Estimates for ideal, clean interfaces

We ran surrogate r²SCAN+rVV10 on orthorhombic CaTi<sub>2</sub>O<sub>4</sub>(001)/orthorhombic SrCO<sub>3</sub>(100) (remark: this method failed a lab check: work of separation) and found that its interface separation energy is 1.1 J/m².
We ran surrogate r²SCAN+rVV10 on cubic ScPt<sub>3</sub>(111)/orthorhombic Ca<sub>3</sub>VN<sub>3</sub>(010) (remark: this method failed a lab check: work of separation) and found that its interface separation energy is 1.86 J/m².
We ran surrogate r²SCAN+rVV10 on tetragonal CoPt(100)/hexagonal SrAg<sub>5</sub>(0001) and found that its interface separation energy is 2.73 J/m².
When the Al(001)–MnP-type NiGe(210) interface is calculated with surrogate r²SCAN+rVV10 (remark: this method has passed no lab check, and failed one on pairs that react), the work of interfacial separation per unit area is 2.26 J/m².
When R3m NiS(11-20) on Fm-3m YB12(110) is calculated with surrogate r²SCAN+rVV10, the interface separation energy is 2.43 J/m².
We ran surrogate r²SCAN+rVV10 on Fd-3m YPt2(111) on Pm-3m ErMg(110) and found that its interface separation energy is 3.43 J/m².
When hexagonal Tm(10-11)/hexagonal Pt<sub>2</sub>Si<sub>3</sub>(0001) is calculated with surrogate r²SCAN+rVV10, the interface separation energy is 3.77 J/m².
We ran surrogate r²SCAN+rVV10 on hexagonal AlN(0001)A/tetragonal CaMoO<sub>4</sub>(001) and found that its interface separation energy is 1.15 J/m².
We ran surrogate r²SCAN+rVV10 on I-43d Y2C3(110) on F-43m CdTe(110) (remark: this method failed a lab check: work of separation) and found that its interface separation energy is 1.5 J/m².
When hexagonal Tc(10-10)/tetragonal TaRu(101) is calculated with surrogate r²SCAN+rVV10, the interface separation energy is 4.96 J/m².
When hexagonal Zn(0001)/orthorhombic Ag<sub>2</sub>SeO<sub>4</sub>(001) is calculated with surrogate r²SCAN+rVV10 (remark: this method failed a lab check: work of separation), the interface separation energy is 0.91 J/m².
We ran surrogate r²SCAN+rVV10 on R-3m Y2C(0001) on Fm-3m Ni(111) and found that its interface separation energy is 3.69 J/m².